Q: What does ML-r2SCAN with HSE06 band edges give for Y3Au2 deposited on SiGe (110) (remark: this method failed a lab check)?
A: The EF − Ev at the interface is 0.5 eV.